Estimated by a model fitted to DFT

Calculations on F-43m CdS(111)A on Fm-3m Li2Te(111) with ML-predicted r2SCAN+rVV10 yield a work of separation of 0.71 J/m².
Calculations on tetragonal TiH₂(101) grown on rhombohedral B₆As(011̄2) with ML-predicted r2SCAN+rVV10 (remark: this method failed a lab check: work of separation) yield a work of separation of 2.83 J/m².
With ML-predicted r2SCAN+rVV10, we obtain for cubic MgAg(111) grown on tetragonal YSi₂(001) a work of separation of 1.96 J/m².
Calculations on orthorhombic ZrGe(110) grown on tetragonal Ta₂B(001) with ML-predicted r2SCAN+rVV10 yield a work of separation of 3.26 J/m².
With ML-predicted r2SCAN+rVV10, we obtain for orthorhombic ZrGe(010) grown on cubic Ca₂Nb₂O₇(110) (remark: this method failed a lab check: work of separation) a work of separation of 1.21 J/m².
Calculations on orthorhombic ZrPtGe(101) grown on hexagonal BaAgSb(101̄2) with ML-predicted r2SCAN+rVV10 (remark: this method failed a lab check: work of separation) yield a work of separation of 1.53 J/m².
With ML-predicted r2SCAN+rVV10, we obtain for Ce(111)/B-ended aluminium diboride-type ZrB₂(0001) (remark: this method has passed no lab check, and failed one on pairs that react) a work of separation of 5.74 J/m².
With ML-predicted r2SCAN+rVV10, we obtain for orthorhombic Sr₂PdO₃(001) grown on trigonal CaMg₂Sb₂(0001) a work of separation of 1.25 J/m².
With ML-predicted r2SCAN+rVV10, we obtain for P63/mmc Na3P(0001) on P-6m2 GaSe(0001) a work of separation of 0.31 J/m².
Calculations on hexagonal Zr₅Si₃(101̄0) grown on cubic GaAs(110) with ML-predicted r2SCAN+rVV10 (remark: this method failed a lab check: work of separation) yield a work of separation of 2.44 J/m².
Calculations on orthorhombic V₃B₄(001) grown on tetragonal CuAl₂(211) with ML-predicted r2SCAN+rVV10 yield a work of separation of 3.98 J/m².
With ML-predicted r2SCAN+rVV10, we obtain for CuAu(101) on SrMoO4(112) (scheelite structure) (remark: this method failed a lab check: a work of adhesion's change between two substrates) a work of separation of 0.68 J/m².